Estimates from a network trained on simulations for materials that may not exist (not calculations):

| Formula | Theory | Remark | Formation energy [eV/atom] |
|---|---|---|---|
| a-Co-Si-B-Ta (27 at.% Si, 19 at.% B and 5 at.% Ta, balance Co) | ML-r²SCAN | a learned potential made the glass | -0.19 |
| a-B-La-O (cation ratio B:La = 79:21) | ML-r2SCAN+rVV10 | a learned potential made the glass | -2.87 |
| amorphous Ba33Si29B27La11 oxide | ML-r2SCAN+rVV10 | a learned potential made the glass | -3.13 |
| a-Sb-S-Ge (18 at.% S and 7 at.% Ge, balance Sb) | ML-r2SCAN+rVV10 | a learned potential made the glass | 0.04 |
| a-Si-Al-Nb-W (27 at.% Al, 9 at.% Nb and 9 at.% W, balance Si) | ML-r²SCAN | a learned potential made the glass | 0.06 |
| Co-Al-B metallic glass (12 at.% Al and 11 at.% B, balance Co) | ML-r²SCAN | a learned potential made the glass | -0.01 |
| amorphous aluminum tantalum silicon oxide (Ta/(Al+Ta+Si) = 0.15, Si/(Al+Ta+Si) = 0.14) | ML-r2SCAN+rVV10 | a learned potential made the glass | -3.14 |
| a-AlSiON (38.2 at.% Al, 7.3 at.% Si, 19.6 at.% O and 34.9 at.% N) | ML-r2SCAN+rVV10 | a learned potential made the glass | -1.94 |
| amorphous hafnium aluminum titanium oxide (Al/(Hf+Al+Ti) = 0.17, Ti/(Hf+Al+Ti) = 0.14) | ML-r2SCAN+rVV10 | a learned potential made the glass | -3.60 |
| amorphous Fe41Y36B12Al11 oxide | ML-r2SCAN+rVV10 | a learned potential made the glass | -3.01 |
| Ni-W-B-Hf metallic glass (24 at.% W, 21 at.% B and 13 at.% Hf, balance Ni) | ML-r²SCAN | a learned potential made the glass | -0.11 |
| a-SiO2–CaO–P2O5 (81.2 mol% SiO2, 14.6 mol% CaO, 4.2 mol% P2O5) | ML-r2SCAN+rVV10 | a learned potential made the glass | -2.97 |
| W-Ta-Ni-Si metallic glass (17 at.% Ta, 12 at.% Ni and 7 at.% Si, balance W) | ML-r²SCAN | a learned potential made the glass | 0.21 |
| amorphous Ge21Pb55S18Se6 | ML-r2SCAN+rVV10 | a learned potential made the glass | -0.16 |
| amorphous yttrium magnesium boron silicon oxide (Mg/(Y+Mg+B+Si) = 0.25, B/(Y+Mg+B+Si) = 0.13, Si/(Y+Mg+B+Si) = 0.06) | ML-r2SCAN+rVV10 | a learned potential made the glass | -3.45 |
| amorphous silicon tungsten phosphorus oxide (W/(Si+W+P) = 0.33, P/(Si+W+P) = 0.02) | ML-r2SCAN+rVV10 | a learned potential made the glass | -2.62 |